| crystal | space group | functional | reflectance at 650 nm [%] |
|---|---|---|---|
| NiPdSn4 | P4/mmm, no. 123 | ML-r²SCAN | 63.8 |
| NbCoRhZn | F-43m, no. 216 | ML-r²SCAN | 52.9 |